Surrogate-model predictions

SiO2 (001) (I-42d) grown on monoclinic ZnWO4 (010) by ML-predicted r2SCAN+rVV10 => work of separation 1.8 J/m²
cubic LaRu2 (111) grown on L12 Ni3Si (111) by ML-predicted r2SCAN+rVV10 => work of separation 2.86 J/m²
I41md NbAs(101) on Pm-3m YPd3(110) by ML-predicted r2SCAN+rVV10 => work of separation 2.84 J/m²
orthorhombic Pt2Ge3 (100) grown on β-YSF (0001) by ML-predicted r2SCAN+rVV10 (remark: this method failed a lab check: work of separation) => work of separation 0.6 J/m²
Al (001)–HfC (001) (rock salt structure) interface by ML-predicted r2SCAN+rVV10 (remark: this method has passed no lab check, and failed one on pairs that react) => work of separation 2.17 J/m²
Td-WTe2 (001) grown on orthorhombic OsAs2 (010) by ML-predicted r2SCAN+rVV10 (remark: this method failed a lab check: work of separation) => work of separation 0.42 J/m²
kagome CoSn (0001) grown on cubic ZrMo2 (111) by ML-predicted r2SCAN+rVV10 => work of separation 5.02 J/m²
Cmcm LaRh(010) on Pnnm PtGe2(010) by ML-predicted r2SCAN+rVV10 => work of separation 2.29 J/m²